ML-r²SCAN and r²SCAN+rVV10 gives ZnB2Se4 (I-4) a static dielectric constant of 9.
ML-r²SCAN and r²SCAN+rVV10 predicts that Ba3As2O (#55) has a static dielectric constant of 18.
ML-r²SCAN and r²SCAN+rVV10 predicts that RaLaAuTeSe2 (#63) has a static dielectric constant of 15.
ML-DFT-HSE06 gives Al2Si2O7 (C2/c) a static dielectric constant of 6.3.
ML-r²SCAN+rVV10 gives rubidium hafnium antimonide (Rb2HfSb2) (#115) a static dielectric constant of 11.
ML-r²SCAN and HSE06 predicts that Mn4P6OLi12 (#217) has a static dielectric constant of 13.
ML-r²SCAN and HSE06 gives Li2AgSiO4 (C2/c) a static dielectric constant of 9.
ML-DFT-r2SCAN gives Ca2B6Pb4O15 (P-3) a static dielectric constant of 12.
ML-DFT-r2SCAN predicts that sodium tungsten oxide (Na2WO4) (#2) has a static dielectric constant of 5.9.
ML-r²SCAN and HSE06 gives Na2SrMgAg3F12 (R-3) a static dielectric constant of 8.
ML-DFT-r2SCAN gives Cs2K2Pr2Se3S2O2 (#2) a static dielectric constant of 10.
ML-r²SCAN+U and HSE06 gives KBaYWO6 (#129) a static dielectric constant of 30.
ML-r²SCAN and r²SCAN+rVV10 gives Gd(NO3)3 (#14) a static dielectric constant of 5.6.
ML-r²SCAN and r²SCAN+rVV10 gives LaSeI (#166) a static dielectric constant of 10.
ML-r²SCAN and HSE06 gives erbium zinc tin oxide (Er2ZnSn4O12) (#2) a static dielectric constant of 14.
ML-r²SCAN and r²SCAN+rVV10 predicts that Ca2Bi2O2Se3 (#12) has a static dielectric constant of 48.
ML-DFT-r2SCAN gives Na3Ba(CO3)(PO4) (#4) a static dielectric constant of 8.
ML-DFT-r2SCAN predicts that tetragonal NbO(PO4) has a static dielectric constant of 11.
ML-DFT-r2SCAN gives barium bismuth scandium oxide (Ba2BiScO6) (#225) a static dielectric constant of 26.
ML-DFT-r2SCAN gives Hf3In2S3O18 (#160) a static dielectric constant of 9.
ML-r²SCAN+U and HSE06 predicts that Y2SiO4 (#62) has a static dielectric constant of 12.
ML-r²SCAN+U and HSE06 predicts that nickel cobalt gallium oxide (NiCoGaO4) (#91) has a static dielectric constant of 9.
ML-DFT-r2SCAN gives C12H9Cl2N3O4 (#2) a static dielectric constant of 4.4.
ML-r²SCAN and HSE06 gives Gd2Cr2InGaO12 (P-1) a static dielectric constant of 13.